Surrogate-model predictions

Formula; Theory; Remark; Result
Cmcm YGe(001) on C2/m Sr2Ru3O10(100); estimated r2SCAN+rVV10; -; work of separation per unit area 2.9 J m-2
Al(111) on YTaO4(−111) (M′-fergusonite structure); estimated r2SCAN+rVV10; this method failed a lab check: a work of adhesion's change between two substrates; interface separation energy 0.9 J m-2
I4/mcm Mo2B(101) on I41md NbP(103); estimated r2SCAN+rVV10; -; work of separation per unit area 3.7 J m-2
Fd-3m YIr2(111) on P63/mmc Nb2GaC(0001); estimated r2SCAN+rVV10; -; work of separation per unit area 4.4 J m-2
P-6m2 WN(10-10)/P4_32_12 ZnP2(001) junction; estimated r2SCAN+rVV10; this method failed a lab check: work of separation; work of separation per unit area 0.5 J m-2
I4/m Ti5Te4(110)/F-43m BeSe(100) junction; estimated r2SCAN+rVV10; this method failed a lab check: work of separation; work of separation per unit area 0.6 J m-2
I4_1md TaAs(103)/P-3m1 AgScSe2(10-10) junction; estimated r2SCAN+rVV10; this method failed a lab check: work of separation; work of separation per unit area 0.6 J m-2
P-3m1 Ge2As2Te5(0001)/I4/mmm Sr4P2O(001) junction; estimated r2SCAN+rVV10; -; work of separation per unit area 0.6 J m-2
Cmc2_1 Sr2Nb2O7(010)/P-3m1 SrMg2Sb2(0001) junction; estimated r2SCAN+rVV10; -; work of separation per unit area 1 J m-2
I4/mmm TiH2(101) on Fm-3m LaMg3(111); estimated r2SCAN+rVV10; -; work of separation per unit area 1.5 J m-2
I4/mmm TaNi2(112) on Im-3m Nb(110); estimated r2SCAN+rVV10; -; work of separation per unit area 4.5 J m-2
Cmmm BiTi8O7(010)/P6_3/mmc Ta2GaC(0001) junction; estimated r2SCAN+rVV10; -; work of separation per unit area 3.5 J m-2
Fm-3m SnTe(100) on I-42d SiO2(110); estimated r2SCAN+rVV10; -; work of separation per unit area 0.8 J m-2
I4/mmm ZrH2(101)/P4/mmm PdHg(111) junction; estimated r2SCAN+rVV10; -; work of separation per unit area 2.3 J m-2
P6_3/mmc Tl(0001)/P6_3/mmc BN(0001) junction; estimated r2SCAN+rVV10; this method failed a lab check: work of separation; work of separation per unit area 0.4 J m-2
R-3m HgIn(01-12)/I4/mcm CuAl2(211) junction; estimated r2SCAN+rVV10; -; work of separation per unit area 1.5 J m-2